Crystal; Symmetry; Functional; Result
PdGeF6; R-3; ML-r2SCAN shifted to the HSE06 gap; real part of the refractive index at 589 nm with the electric field perpendicular to c 1.55
Ni2Re4Al11Er4; C2/c; ML-r2SCAN; θ_Debye 397 K
In4Pt3RhBa2; P-4m2; ML-r2SCAN; S-wave velocity VS 1.37 km/s
HfMnNbB3Rh5; Pmm2; ML-r2SCAN; optical absorption per unit volume of a small spherical particle in water between 700 and 1350 nm 3.81 μm²/μm³